Compound, Space group, Functional, Zero-point energy [meV/atom]
HfZrTeAsN2, "P-1, #2", ML-DFT (r2SCAN), 51
BaCaNiAs2 (barium calcium nickel arsenide), "Cmc2_1, #36", ML-r2SCAN+rVV10, 26
Cs2GaS3 (cesium gallium sulfide), "Cc, #9", ML-DFT (r2SCAN), 28
MgSr4O5 (magnesium strontium oxide), "P3m1, #156", ML-DFT (r2SCAN), 47